Machine-learning estimates, not calculations

ML-HSE06 run on h-BN (space group P63/mmc), Cu on B's site next to Mg on B's site (remark: shallow levels aren't counted) finished: (3-/2-) thermodynamic transition level above the valence band edge = 4.41 eV
estimated HSE06 run on β-CSi, pair made of the Ni interstitial and Pd on the C site (remark: shallow levels aren't counted) finished: (0/+) thermodynamic transition level above the valence band edge = 1.03 eV
estimated HSE06 run on zinc-blende AlAs (space group F-43m), Ni on Al's site next to Sn on Al's site (remark: shallow levels aren't counted) finished: (0/+) thermodynamic transition level above the valence band edge = 0.31 eV
ML-HSE06 run on monoclinic HfO2 (space group P21/c), pair made of the Co interstitial and W on the Hf site (remark: shallow levels aren't counted) finished: (0/+) thermodynamic transition level above the valence band edge = 4.02 eV
surrogate HSE06 run on bixbyite O3Y2, pair made of Sb on the Y site and Na on the Y site (remark: shallow levels aren't counted) finished: (2-/0) thermodynamic transition level above the valence band edge = 3.69 eV
ML-estimated HSE06 run on rutile GeO2 (space group P42/mnm), pair made of W on the Ge site and Sc on the Ge site (remark: shallow levels aren't counted) finished: (0/+) thermodynamic transition level above the valence band edge = 3.09 eV
ML-estimated HSE06 run on theta-Al2O3 (space group C2/m), Li on Al's site next to Re on Al's site (remark: shallow levels aren't counted) finished: (2-/-) thermodynamic transition level above the valence band edge = 5.09 eV
ML-estimated HSE06 run on Si-I, pair made of the Cu interstitial and a Si vacancy (remark: shallow levels aren't counted) finished: (0/+) thermodynamic transition level above the valence band edge = 0.23 eV
surrogate HSE06 run on β-N4Si3 (space group P63/m), pair made of Zr on the Si site and Te on the N site (remark: shallow levels aren't counted) finished: (+/2+) thermodynamic transition level above the valence band edge = 0.7 eV
ML-HSE06 run on 2H-Se2W (space group P63/mmc), pair made of Nb on the W site and B on the W site (remark: shallow levels aren't counted) finished: (3-/2-) thermodynamic transition level above the valence band edge = 1.15 eV
estimated HSE06 run on β-Ga2O3 (space group C2/m), C on Ga's site next to a vacancy of O (remark: shallow levels aren't counted) finished: (+/3+) thermodynamic transition level above the valence band edge = 2.87 eV
ML-estimated HSE06 run on cubic BAs (space group F-43m), Li on B's site next to Sn on B's site (remark: shallow levels aren't counted) finished: (0/+) thermodynamic transition level above the valence band edge = 0.31 eV